Formula & Symmetry & Functional & Stiffness matrix element C44 [GPa] \\
\hline
Rh₄Zn₅ & I4/mmm, No. 139 & ML-DFT-r2SCAN & 107.4 \\
Cs₂ZnRu(CN)₆ & Fm3̄m, No. 225 & ML-DFT-r2SCAN & 2.1 \\
Ti6InAl & P-6m2 & ML-DFT-r2SCAN & 52.6 \\
Hf₄BIr & P4/mmm, No. 123 & ML-DFT-r2SCAN & 83.6 \\
LiBe₄N₃ & P2₁, No. 4 & ML-DFT-r2SCAN & 135.7 \\
SmRuGe & Pnma, No. 62 & ML-DFT-r2SCAN & 59.6 \\
Sm₄YAl₃Pb₂O₁₆ & R3̄m, No. 166 & ML-DFT-r2SCAN & 96.9 \\
NaCoRhF6 & P312 & ML-r2SCAN+U & 21.1 \\
Y₃Mg₂Ta₂Sn & P4/mmm, No. 123 & ML-DFT-r2SCAN & 55.4 \\
CaAlGe₂ & P3̄m1, No. 164 & ML-DFT-r2SCAN & 37.6 \\
Nb₄AlN₂Sn & P6̄m2, No. 187 & ML-DFT-r2SCAN & 113.1 \\
LiTaMoO₆ & P3̄1c, No. 163 & ML-DFT-r2SCAN & 41.1 \\
Ca₄Mg₉In₂Sn₄ & C2/m, No. 12 & ML-DFT-r2SCAN & 28.8 \\
NbMn₄Pt & F4̄3m, No. 216 & ML-DFT-r2SCAN & 90.7 \\
Ge₆O₂F₄ & P2₁/c, No. 14 & ML-r2SCAN+rVV10 & 15.3 \\
SeCoP₂ & P6₃/mmc, No. 194 & ML-DFT-r2SCAN & 32.2 \\
Sr₂Cu(BO₃)₂ & C2/m, No. 12 & ML-r2SCAN+U & 25.1 \\
Y8GeBi4S3 & R-3m & ML-DFT-r2SCAN & 63.9 \\
Y₂RuIn₈ & P4/mmm, No. 123 & ML-DFT-r2SCAN & 37.6 \\
Ag7AuSi2O8 & P1 & ML-DFT-r2SCAN & 14.5 \\
Ca₄MnAs₄ & P4₂/nmc, No. 137 & ML-r2SCAN+rVV10 & 22.2 \\
CuTi₂O₅ & C2, No. 5 & ML-DFT-r2SCAN & 64.2 \\
IrPt₃Al₂ & Pmma, No. 51 & ML-DFT-r2SCAN & 105.4 \\
SrHfBa₂Rh₄ & Cm, No. 8 & ML-r2SCAN+rVV10 & 14.6 \\